Within ML-r2SCAN+rVV10, AgSb2As2 (No. 12) is found to have an imaginary dielectric function ε2 (interband only) at 0.5 eV of 34.0.

Within ML-r2SCAN+U, the (001) surface of Pb2MnTiO6 (I4/m) is found to have an estimated band gap energy at the crystal face of 1.04 eV.